Estimates, from a fitted model

Each compound, then its ML-estimated phonon thermal conductivity [W/(m K)]
KNiSb: 2.3
InMg$_{3}$Sb$_{3}$: 1.5
FeAs2Te (Im-3): 4.8
Li$_{3}$Al$_{3}$Te$_{6}$PbS: 0.9
Gd0.86Y0.14LiMg: 2.3
Ag$_{0.006}$Cu$_{0.004}$Bi$_{2}$S$_{3}$ (Pnma, No. 62): 1.0
Y$_{2}$Sr$_{2}$Ge$_{2}$O$_{9}$: 2.4
AuAs2Te: 1.2
TlCdAlSe3: 0.8
Nb$_{0.799}$Ta$_{0.051}$CoSb: 3.8
BaNa$_{3}$Mn$_{3}$P$_{5}$Co$_{2}$: 3.7
Sc1.8Tb0.2Co12P7: 5.9
Eu$_{0.96}$Fe$_{4}$N$_{11.89}$O$_{0.05}$: 10
Pt$_{0.98}$Ir$_{0.02}$Bi$_{2}$ (Pa-3, No. 205): 2.3
ZrAsS: 7.4
SnO$_{1.9}$Te$_{0.1}$: 17
Nb$_{0.85}$Rb$_{0.25}$Co$_{0.75}$Sb (F-43m, No. 216): 3.4
B$_{0.1}$Ga$_{0.9}$As: 15
La$_{2}$GeTe$_{4}$: 0.72
SnZnCs$_{2}$O$_{4}$: 1.7
Al$_{7}$SiAg$_{3}$: 2.3
Pd$_{0.995}$Rh$_{0.005}$As$_{2}$: 12
SrHfTiO6: 2.4
CrZnCa$_{2}$Sb$_{4}$: 1.4